crystalline Hf3AlC4 on amorphous Al2O3 with 7 O/nm² between them / ML-r²SCAN (remark: a learned potential made the glass) / unrelaxed work of adhesion: 1.78 J m-2
BaSrYBiO<sub>6</sub> [#86] / ML-r²SCAN / shear modulus of elasticity: 67 GPa